Learned estimates of DFT results for materials that may not exist

With ML-r2SCAN+rVV10, we obtain for LaNbO₄(010) on a TmN(100) substrate (remark: this method failed a lab check) a work of separation of 1.03 J/m².